Estimates, from a fitted model

For each compound: ML-estimated shear modulus [GPa]; ML-estimated modulus of compression [GPa]; ML-estimated thermal conductivity [W/m·K]; ML-estimated formation enthalpy [eV/at.]; ML-estimated Vickers hardness H_V [gigapascals]
Ta1.8Nb0.2C0.985 = 140 263 42.1 -0.67 11
Sc2Mg3Ge3 = 53 72 10.9 -0.62 5.2
Zr0.2Hf0.8N0.935 = 166 253 55 -1.9 22
Ti0.84Y0.16O2 = 73 181 2.18 -3.4 10
Hf3AlCN = 126 192 17.5 -1.2 6.9
Ga2Re3As9 = 75 125 4.77 -0.21 7.0
Ba2CdSbP (space group Cmc21) = 20.2 37.1 0.88 -1.0 2.7
NbVCr2O8 = 77 118 3.81 -2.5 11
TbMn6Pd6 = 56 120 24.6 -0.43 4.4
Fe2.925Ca0.081Mg0.069Al1.9Si2.4Ge0.6O12 (space group Ia-3d, #230) = 93 177 3.93 -2.7 13
LiGdF4 = 33.4 78 4.30 -4.0 2.7
ZrPd2 (space group Fd-3m, #227) = 40.7 155 13.7 -0.75 4.2
Ca(NaO)2 = 46.6 72 9.0 -2.2 2.5
RbCuF3 = 26.7 48.5 2.03 -2.4 2.3
ClB3H12Si2 = 6.0 11.2 2.31 -0.18 1.2
F = 3.52 4.01 2.33 -0.22 0.52
Ho0.1Tb0.9 = 22.6 39.6 6.7 -0.08 0.61
ordered In0.5Ga0.5 = 11.3 47.0 67 -0.03 0.56
CsCa2Ta3Se10 = 13.7 28.2 0.64 -1.2 2.0
LiPbF3 (space group Pm-3m, #221) = 32.7 60 1.43 -2.7 1.5
NbTaV (space group Im-3m, #229) = 49.5 182 19.9 -0.05 3.6
Ca2As = 32.5 48.7 2.51 -1.1 3.2
La3Ga5O12 (space group Ia-3d, #230) = 71 153 6.1 -2.9 12
TbDy3Br3Cl9 = 12.0 28.5 0.79 -2.5 1.1
V2AuC (space group P6_3/mmc, #194) = 84 210 20.4 -0.37 6.1
Ti3AlGe = 70 121 7.8 -0.56 9
LaCo10Mo2 (space group I4/mmm, #139) = 69 163 9.7 -0.03 6.6
Hg3Te2 = 13.5 33.7 0.52 -0.12 0.63
HgGe3SeS6 = 13.3 23.7 0.93 -0.38 1.7
Mo2AlC = 112 209 27.5 -0.23 5.6
In0.01Cu2Ge0.99Se3 = 23.6 56 1.66 -0.29 2.6
Sc2Si6Cd6Ga4O27 = 61 150 2.36 -2.6 9